Au$_{9}$CuZn$_{2}$ (space group P4/mmm, tetragonal) / ML-r²SCAN / reflectivity at 450 nm 47.5 %